Estimates for ideal, clean interfaces

Within ML-r2SCAN+rVV10, ZrRh3 (100) on top of TiIr3 (100) is found to have a work of separation (WoS) of 6.7 J m⁻².

Within ML-r2SCAN+rVV10, CsCl (100) on top of InGaP2 (001) [zincblende (100)] is found to have a work of separation (WoS) of 0.4 J m⁻².

RuAl(110) on Ta2O5(100) (B-type pentoxide structure) was studied in ML-r2SCAN+rVV10 (remark: this method failed a lab check: a work of adhesion's change between two substrates), where its interfacial cleavage energy equals 1.5 J m⁻².

I41/amd YSi2(001) on P6/mmm NbAu2(10-10) was studied in ML-r2SCAN+rVV10, where its work of separation (WoS) equals 4 J m⁻².